Approximate values from a learned model for known or invented materials

compound; functional; n-type SBH [eV]
NiAl (110)/Sn-ended orthorhombic perovskite-structured SrSnO3 (010); ML-r2SCAN+rVV10 with HSE06 band edges; 0.58
AgMg (110)/rutile-structured ZnF2 (110); ML-r2SCAN+rVV10 with HSE06 band edges; 0.78
Ni(111) on ZnO(11−20) (wurtzite structure); ML-r2SCAN+rVV10 with HSE06 band edges; 0.20
Re(0001) on Li2O(111) (antifluorite structure); ML-r2SCAN+rVV10 with HSE06 band edges; 5.10
K (110)/zircon-structured ScPO4 (100); ML-r2SCAN+rVV10 with HSE06 band edges; 0.99
V (110)/delafossite-structured CuAlO2 (01−12); ML-r2SCAN+rVV10 with HSE06 band edges; 1.74
CuZn(110) on LiGaO2(010) (β-NaFeO2 structure); ML-r2SCAN+rVV10 with HSE06 band edges; 1.66
Pd (111)/B-type pentoxide-structured Ta2O5 (110); ML-r2SCAN+rVV10 with HSE06 band edges; 2.46
Cd (0001)/orthorhombic perovskite-structured LaGaO3 (100); ML-r2SCAN+rVV10 with HSE06 band edges; 1.68
NiAl (110)/fluorite-structured CdF2 (110); ML-r2SCAN+rVV10 with HSE06 band edges; 0.13
Fe (110)/M′-fergusonite-structured YTaO4 (−111); ML-r2SCAN+rVV10 with HSE06 band edges; 1.67
Ce (001)/K-ended cubic perovskite-structured KMgF3 (001); ML-r2SCAN+rVV10 with HSE06 band edges; 2.51